# Approximate values from a learned model for materials that may not exist (not calculations)

We ran ML-r²SCAN on tetragonal SrCaCr₂S₈ (space group I4̄m2) and found that its electronic dielectric constant is 6.91.

We ran ML-r²SCAN on hexagonal Mo₇Ga₃B₂₀ (space group P6/mmm) and found that its shear modulus is 137 GPa.

We ran ML-r2SCAN+rVV10 on non-crystalline (ZrO₂)₀.₇₂(SrO)₀.₂₈ (remark: a learned potential made the glass) and found that its dens. is 5.10 g/cm³.

When non-crystalline Sb₂₆Se₃₁S₄₃ (at.%) is calculated with ML-r2SCAN+rVV10 (remark: a learned potential made the glass), the dens. is 4.11 g/cm³.

When rhombohedral copper(II) sulphide(101̄7) (space group R3̄m) is calculated with ML-r2SCAN+D4, the vacuum work function is 5.49 eV.

When the Pt₃Sn (111)/ML ZrS₃ junction is calculated with ML-r2SCAN+rVV10, the unrelaxed work of separation W_sep is 0.86 J m-2.

We ran ML-r²SCAN on orthorhombic CaMnSiS₄ (space group Cmcm) and found that its shear modulus is 22.5 GPa.

We ran ML-r²SCAN on tetragonal La₂MnPd₃Zn₄ (space group P4̄m2) and found that its shear modulus is 17.4 GPa.

When the TaMoN–AlGaN₂ (0001̄) interface is calculated with ML-r2SCAN with HSE06 band edges (remark: this method failed a lab check), the n-type Schottky barrier height is 1.92 eV.

When rhombohedral Ba₃Sr₃Po₂Se₄ (space group R32) is calculated with ML-r2SCAN+rVV10, the electron band mass is 0.41 mₑ.

When Ga2PoSe2 (space group I41md) is calculated with ML-r2SCAN+rVV10, the ΔEf is -0.52 eV per atom.

We ran ML-DD-RSH-CAM with spin-orbit coupling on monoclinic C₁₅H₁₄BrN (space group Cc) and found that its predicted Eg is 5.51 eV.

We ran ML-r2SCAN+rVV10 on monoclinic C₈H₁₂N₂S₄(001) (space group P2₁/c) and found that its ionization potential is 5.23 eV.

When the point defect Bi_{S} in orthorhombic ZnAl₂P₂S (space group Pmn2₁) is calculated with ML-DD-RSH-CAM (remark: further charges may be stable), the (0/-1) thermodynamic transition level above the valence band edge is 1.37 eV.

When Ca3Cu2Ga7 (space group R-3m) is calculated with ML-PBEsol + spin-orbit coupling, the electron-phonon resistivity at 300 K is 18.4 uOhm cm.

We ran an ML model of a dielectric-dependent hybrid + spin-orbit coupling on NaNb0.75Sb0.25O3/SrZrO3 on SrTiO3(001) (remark: this method failed a lab check) and found that its ΔEv (first layer relative to the second layer) is 0.14 eV.

When monoclinic Na₁₆Co₃GeTe₉O₃ (space group Cc) is calculated with ML-HSE, the predicted Eg is 1.88 eV.

We ran ML-r²SCAN on orthorhombic Ba₂AsN₃ (space group Cmc2₁) and found that its electronic contribution to the dielectric constant from r2SCAN is 5.33.

We ran ML-r2SCAN+rVV10 on non-crystalline (ZrO₂)₀.₉₅₈(Al₂O₃)₀.₀₄₂ (remark: a learned potential made the glass) and found that its formation energy E_f is -3.63 eV per atom.

When Li on Mg's site in MgHgSe2 (space group P3m1) is calculated with ML-DD-RSH-CAM (remark: further charges may be stable), the (0/-1) thermodynamic transition level above the valence band edge is 0.15 eV.

When amorphous In53As38Ga9 oxide is calculated with ML-r2SCAN+rVV10 (remark: a learned potential made the glass), the dens. is 5.79 g/cm³.

We ran ML-r2SCAN, quasi-harmonic to first order on rhombohedral VW₆O₁₂ (space group R3̄) and found that its average linear CTE at 300 K (r2SCAN) is 4.1 10⁻⁶/K.

We ran ML-r²SCAN on monoclinic Sc₂MgBe₂Ge₂O₁₀ (space group P2₁/c) and found that its B0 is 158 GPa.

When TmRu2Si2 (space group I4/mmm) is calculated with ML-r²SCAN, the B0 is 166 GPa.

When monoclinic TlBi₂O₄Cl(001) (space group P2₁/c) is calculated with ML-r²SCAN, the ionization potential is 6.93 eV.

We ran ML-HSE06 + spin-orbit coupling on Cd0.5625Mg0.4375S/MgS0.8125Se0.1875 on AlAs(001) (remark: this method failed a lab check) and found that its ΔEv (first layer relative to the second layer) is 0.30 eV.

We ran ML-r2SCAN+rVV10 on orthorhombic Rb₂KLiI₄ (space group Cmcm) and found that its effective mass (holes) is 3.04 mₑ.

When the SrGa₄O₇ (100)/trigonal Pr₂O₃ (0001) interface is calculated with ML-r2SCAN+rVV10 (remark: this method failed a lab check), the separation work is 1.91 J m-2.

When monoclinic Ca₂ZnAsN (space group P2₁/m) (300 K) is calculated with ML-r²SCAN, the lattice thermal conductivity κl in the absence of isotopic disorder is 4.2 W m-1 K-1.

When the ScPd₂Ga–Ga₂AsP (110) interface is calculated with ML-r²SCAN, the interface energy is 0.60 J m-2.

When Al0.3125Ga0.6875As/In0.25Al0.75As on GaP(001) is calculated with ML-HSE06 + spin-orbit coupling (remark: this method failed a lab check), the ΔEc (second layer relative to the first layer) is -0.43 eV.

We ran ML-PBEsol + spin-orbit coupling on hexagonal Sr₂PdAuAs₂ (space group P6̄m2) and found that its electron-phonon resistivity at 300 K is 21.8 uOhm cm.